Values estimated by a neural network for possibly hypothetical materials (not first-principles results).

compound; theory; remark; n-type Schottky barrier [eV]
HfSi/α-Ga2O3(11-20) interface; ML-r2SCAN with HSE06 band edges; this method failed a lab check; 0.22